Properties predicted by machine learning for possibly hypothetical materials (not calculations)

When Dy5Mg3CrRh14 [P4/mmm] is calculated with ML-r2SCAN meta-GGA, the K_0 is 148 GPa.

We ran ML-r2SCAN meta-GGA on Al2Ga2Tc6SnRu [Cmc21] and found that its K_0 is 224 GPa.